Nb3Ir on top of Si(111), with Ba segregated at the interface
functional: ML-r2SCAN with HSE06 band edges
remark: this method failed a lab check
electron barrier: 0.34 eV

Cr3Si on Ga2AsSb(001)
functional: ML-r2SCAN with HSE06 band edges
remark: this method failed a lab check
electron barrier: 0.15 eV

Au2Ga on top of diamond(111)
functional: ML-r2SCAN with HSE06 band edges
remark: this method failed a lab check
electron barrier: 4.20 eV

HfSn on top of 6H-SiC(0001)
functional: ML-r2SCAN with HSE06 band edges
remark: this method failed a lab check
electron barrier: 0.70 eV

AuPb3 on top of BAs(001)
functional: ML-r2SCAN with HSE06 band edges
remark: this method failed a lab check
electron barrier: 1.43 eV

Cu2Sb on top of GaN(000-1)
functional: ML-r2SCAN with HSE06 band edges
remark: this method failed a lab check
electron barrier: 1.61 eV

Er5Si3 on top of Si(100), with Ga segregated at the interface
functional: ML-r2SCAN with HSE06 band edges
remark: this method failed a lab check; 4f levels left out
electron barrier: 0.24 eV

IrO2 on α-Ga2O3(0001)
functional: ML-r2SCAN with HSE06 band edges
remark: this method failed a lab check
electron barrier: 2.51 eV

HfSn on top of Si(100)
functional: ML-r2SCAN with HSE06 band edges
remark: this method failed a lab check
electron barrier: 0.29 eV

PtSn on top of diamond(100)
functional: ML-r2SCAN with HSE06 band edges
remark: this method failed a lab check
electron barrier: 4.59 eV

MnSi on top of GaAs(110)
functional: ML-r2SCAN with HSE06 band edges
remark: this method failed a lab check
electron barrier: 0.53 eV

CuTe on top of Si(100), with Se segregated at the interface
functional: ML-r2SCAN with HSE06 band edges
remark: this method failed a lab check
electron barrier: 0.25 eV

ZrRuSi on top of Ge(100)
functional: ML-r2SCAN with HSE06 band edges
remark: this method failed a lab check
electron barrier: 0.46 eV

Pd3P on top of GaN(10-10)
functional: ML-r2SCAN with HSE06 band edges
remark: this method failed a lab check
electron barrier: 1.20 eV

HfRu on c-BN(001)
functional: ML-r2SCAN with HSE06 band edges
remark: this method failed a lab check
electron barrier: 3.27 eV

VP4 on Ge(110)
functional: ML-r2SCAN with HSE06 band edges
remark: this method failed a lab check
electron barrier: 0.48 eV